Estimated by a model fitted to DFT

{"formula": "Pm-3m TiRe(110) on I4/m Ti5Te4(110)", "xc": "surrogate r²SCAN+rVV10", "work of interfacial separation [J/m^2]": 2.5}